# ML estimates for real and hypothetical materials

When amorphous Zr69Fe31 oxynitride with 50% N is calculated with ML-r2SCAN+rVV10 (remark: a learned potential made the glass), the material density is 5.6 g/cc.
When glassy Fe16Hf4P17W63 is calculated with ML-r2SCAN (remark: a learned potential made the glass), the material density is 15.3 g/cc.
When amorphous Si55Al22La16Co7 oxide is calculated with ML-r2SCAN+rVV10 (remark: a learned potential made the glass), the material density is 3.3 g/cc.
We ran ML-r2SCAN+rVV10 on Si0.53Zr0.36Hf0.11O2 glass (remark: a learned potential made the glass) and found that its material density is 4.0 g/cc.
We ran ML-r2SCAN+rVV10 on Te0.79Zn0.1Hf0.11O1.9 glass (remark: a learned potential made the glass) and found that its material density is 5.9 g/cc.
We ran ML-r2SCAN+rVV10 on La0.71Al0.29O1.5 glass (remark: a learned potential made the glass) and found that its material density is 5.6 g/cc.
When Hf0.84Ta0.11La0.05O2.03 glass is calculated with ML-r2SCAN+rVV10 (remark: a learned potential made the glass), the material density is 9.2 g/cc.
We ran ML-r2SCAN+rVV10 on B0.54Al0.27Si0.1Ge0.09O1.595 glass (remark: a learned potential made the glass) and found that its material density is 2.4 g/cc.
We ran ML-r2SCAN+rVV10 on Zn0.67Y0.22Si0.11O1.22 glass (remark: a learned potential made the glass) and found that its material density is 5.1 g/cc.
When amorphous Ta39Si36Zr14La11 oxide is calculated with ML-r2SCAN+rVV10 (remark: a learned potential made the glass), the material density is 5.4 g/cc.
We ran ML-r2SCAN+rVV10 on Hf0.41La0.32Ti0.18Y0.09O1.795 glass (remark: a learned potential made the glass) and found that its material density is 7.1 g/cc.
When Ag67Ge11S22 glass is calculated with ML-r2SCAN+rVV10 (remark: a learned potential made the glass), the material density is 7.7 g/cc.
We ran ML-r2SCAN+rVV10 on Ti0.81Al0.19O1.905 glass (remark: a learned potential made the glass) and found that its material density is 3.8 g/cc.
When Ti0.56Hf0.36Sc0.08O1.96 glass is calculated with ML-r2SCAN+rVV10 (remark: a learned potential made the glass), the material density is 6.1 g/cc.
We ran ML-r2SCAN+rVV10 on amorphous Hf oxynitride with 16% N (remark: a learned potential made the glass) and found that its material density is 9.8 g/cc.
When Si0.75Hf0.25O2 glass is calculated with ML-r2SCAN+rVV10 (remark: a learned potential made the glass), the material density is 3.7 g/cc.
We ran ML-r2SCAN+rVV10 on Si0.8Mg0.2O1.8 glass (remark: a learned potential made the glass) and found that its material density is 2.4 g/cc.
We ran ML-r2SCAN+rVV10 on melt-quenched amorphous InWSnO$_x$ (In:W:Sn = 56:31:13) (remark: a learned potential made the glass) and found that its material density is 6.8 g/cc.
We ran ML-r2SCAN on glassy Fe76Ga3Nb21 (remark: a learned potential made the glass) and found that its material density is 8.0 g/cc.
We ran ML-r2SCAN+rVV10 on As24In8Lu45S23 glass (remark: a learned potential made the glass) and found that its material density is 8.6 g/cc.
When amorphous Ge92Al8 oxide is calculated with ML-r2SCAN+rVV10 (remark: a learned potential made the glass), the material density is 3.6 g/cc.
We ran ML-r2SCAN+rVV10 on amorphous Zn78W22 oxide (remark: a learned potential made the glass) and found that its material density is 6.0 g/cc.
We ran ML-r2SCAN+rVV10 on amorphous Zn59Zr22Mg11Al8 oxynitride with 28% N (remark: a learned potential made the glass) and found that its material density is 5.1 g/cc.
When Ge59S31Sn10 glass is calculated with ML-r2SCAN+rVV10 (remark: a learned potential made the glass), the material density is 4.6 g/cc.